amorphous Hf54Si33Zr13 oxide
functional: ML-r²SCAN+rVV10
remark: a learned potential made the glass
E: 112 GPa

K(110)/ZnTiO3(10−14) interface
functional: ML-r²SCAN+rVV10
remark: this method failed a lab check
reversible work per unit area to separate the interface into two free surfaces: 0.8 J m⁻²